Formula	Symmetry	Case	Theory	Result
cubic Cr4InAgS8	#216	-	ML-r2SCAN and HSE06	maximum energy harvesting figure of merit 0.2 GPa
orthorhombic Pt2PdCo3Fe6	#47	-	ML-r2SCAN	wavelength of the dip in reflectivity 524 nm
monoclinic Au3InBa3C3N	#11	neutral missing C atom (V(C))	ML-r2SCAN+rVV10	change in total cell magnetization due to one vacancy 0.00 μ_B
P4/nmm BiOBr(001) on R-3m RbLaO2(10-14)	-	-	ML-r2SCAN+rVV10	shortest film–substrate distance 3.4 Å
rhombohedral InAsS4	#148	-	ML-r2SCAN	effective mass of electrons along the crystallographic c axis 1.3 m_0
C10H12TlN3O6	P-1	-	ML-r2SCAN+rVV10 shifted to the HSE06 gap	energy at which direct absorption first reaches 1 per micrometre 3.7 eV
Ia-3 Sc2O3(110) on R-3m Mg2AsCl(10-14)	-	-	ML-r2SCAN+rVV10	shortest film–substrate distance 2.0 Å
orthorhombic Ga3Pd4Sr2	#64	-	ML-r2SCAN	interband contribution to ε2 at 5 eV 5.2
tetragonal RhMoScSi2	#119	-	ML-r2SCAN	volumetric mass density 6.3 g/cm3
trigonal Ag6HfHg3	#162	-	ML-r2SCAN+rVV10	stiffness coefficient c11 135 GPa
orthorhombic AgYBaTe2S	#63	-	ML-r2SCAN with spin–orbit coupling	conduction band spin splitting parameter αc 0.000 eV Å
Ni3Ti2O5(OH)4	P63cm	-	ML-r2SCAN+rVV10	phonon band center 666 cm^-1